HfNiTeSi2 (#107) was studied in ML-DFT-r2SCAN, where its smallest intraband plasma frequency equals 1.40 eV. the copper platinum selenide Cu3PtSe4 (#8) was studied in ML-DFT-r2SCAN, where its smallest intraband plasma frequency equals 2.11 eV. Ba3Zr4Ni4Sn3Pd (#194) was studied in ML-DFT-r2SCAN, where its smallest intraband plasma frequency equals 1.02 eV. Within ML-DFT-r2SCAN, Fe2CuGa intermetallic (#123) is found to have a smallest intraband plasma frequency of 5.42 eV. Nb6ReNi27Sn6 intermetallic (#99) was studied in ML-DFT-r2SCAN, where its smallest intraband plasma frequency equals 1.06 eV. Within ML-DFT-r2SCAN, the scandium cobalt boride ScCoB2 (#38) is found to have a smallest intraband plasma frequency of 2.07 eV. Sr8Rh5Ag intermetallic (#82) was studied in ML-DFT-r2SCAN, where its smallest intraband plasma frequency equals 1.86 eV. Within ML-DFT-r2SCAN, IrPt5Zn6 intermetallic (#10) is found to have a smallest intraband plasma frequency of 5.96 eV.